Provenance: each value below was estimated by a machine-learned model emulating the named method, and none was calculated or measured. Some random noise has been added.

Note that the surrogate HSE06 pair binding strength (energy by which the neutral pair lies below its separate neutral constituents) for vanadium occupying one Zn site and one Cl atom in place of a host O atom on neighbouring sites in wurtzite ZnO is about -0.6 eV.
The surrogate HSE06 number for the association energy (energy released on pairing, with all species neutral) of Al2O3 (C2/m) with a single Sc interstitial sitting right next to Si substituting for Al is 0.4 eV.
Here the binding energy for a defect pair in CeO2 with the Zr-on-Ce substitution next to Cl substituting for O (remark: all defects neutral) is given by surrogate HSE06 as about 1.38 eV.
Going by surrogate HSE06, the defect-defect binding energy for a single Zn interstitial as a nearest neighbour of one Sb atom in place of a host Se atom in bulk 2H-WSe2 (remark: all defects neutral) should be 1.38 eV.
The surrogate HSE06 prediction for the pair dissociation energy (energy needed to split the neutral pair into isolated neutral defects) of an extra Ag atom between lattice sites immediately neighbouring C at a site normally held by Zr in ZrO2 is 1.4 eV.
Method: surrogate HSE06; property: binding energy (drop in energy from two distant neutral defects to one neutral pair); structure: the B_Zn substitutional defect next to a vacancy left by a missing O atom in wurtzite ZnO; value: 0.4 eV.
